Estimates for ideal, clean interfaces

B2 ErMg (100) deposited on spinel MgIn2S4 (100) | ML-predicted r²SCAN+rVV10 (remark: this method failed a lab check: work of separation) | work of separation (WoS): 3.46 J/m^2